All values below are estimates from a machine-learned model of what the named method would give, not calculations or measurements. Some random noise has been added.

The ML-predicted HSE06 number for the neutral complex binding energy of Si on the Ge sublattice and a single Nb interstitial on neighbouring sites in germanium is 0.6 eV.
The ML-predicted r2SCAN data give the interface segregation energy (lowest-energy interface site minus semiconductor bulk site) for the YIn3/Si(001) interface with an interstitial Pt atom (remark: an idealized interface) as -3.4 eV.
For the binding energy (energy released when two neutral defects form a neutral pair) of an extra Zn atom between lattice sites next to one Sr atom in place of a host Sn atom in SnO, ML-predicted HSE06 yields 0.2 eV.
Within the ML-predicted HSE06 approximation, the defect-pair binding energy (all species neutral, positive for attraction) for the S-on-N substitution as a nearest neighbour of a single In atom replacing B in bulk hexagonal BN takes the value about 2.9 eV.
Within the ML-predicted HSE06 approximation, the defect binding energy (pair and separate parts all uncharged, positive means bound) for the S interstitial as a nearest neighbour of the S interstitial in Ge (Fd-3m) takes the value 1.1 eV.
With the ML-predicted r2SCAN functional, the best-site segregation energy for Cu at an interstitial site at the junction of Na and Si(001) (remark: an idealized interface) works out to about -1.33 eV.
Going by ML-predicted HSE06, the pair binding energy for the F_i defect and an interstitial S atom on neighbouring sites in β-Ga2O3 (remark: all defects neutral) should be about 1.8 eV.
The predicted pair binding strength (energy by which the neutral pair lies below its separate neutral constituents) for monolayer WSe2 with the Nb adatom sitting right next to a single Ti atom replacing W, using ML-predicted HSE06, is about 2.0 eV.
In this work, the interfacial segregation energy for Ge occupying one Si site where CuAl2 meets Si(001) (remark: an idealized interface) at the ML-predicted r2SCAN level is about 0.2 eV.
Evaluating the relaxed interfacial work of separation for the interface between Cu(001) and Al2O3(11-20) (corundum structure) containing 2.8 atoms of H per square nanometre (remark: this method failed a lab check: a work of adhesion's change between two substrates) with ML-predicted r2SCAN+rVV10 gives about 1.3 J/m².
The value we adopt for the ML-predicted HSE06 incremental binding energy (separate cluster and interstitial minus the combined complex, all neutral) of the vacancy-dopant cluster SeV in silicon after capturing a single Fe interstitial is about 3.55 eV.
ML-predicted r2SCAN puts the dopant segregation energy for As occupying one Si site at the CoSi2/Si(111) interface (remark: an idealized interface) at -0.8 eV.
For the Rh(001)-on-monazite-type LaPO4(010) interface carrying 10.4 atoms of S per square nanometre (remark: not checked against measurements), the impurity-modified work of separation expected from ML-predicted r2SCAN is 0.1 J/m2.
ML-predicted r2SCAN puts the relaxed separation work (lower of the values for leaving the impurity on the film or on the substrate) for Ru(0001) in contact with fluorite-type SrF2(111) across an interface containing Ti at 10.4 atoms per nm² (remark: not checked against measurements) at 0.88 J/m².
The predicted binding energy (energy released when two neutral defects form a neutral pair) for the Cl_As substitutional defect immediately neighbouring a single Cu atom replacing Al in AlAs, using ML-predicted HSE06, is 3.1 eV.
Based on ML-predicted HSE06, the neutral-state binding energy for germanium with a monovacancy sitting right next to the W-on-Ge substitution is estimated at about 1.6 eV.
